Machine-learning estimates for real and hypothetical materials

Ag5Cl4 [No. 215]
functional: ML-r²SCAN
formation energy: -0.44 eV atom⁻¹

ZrO2/largely disordered Zn3Re interface
functional: ML-r²SCAN
remark: a learned potential made the glass
unrelaxed work of adhesion: 1.51 J/m²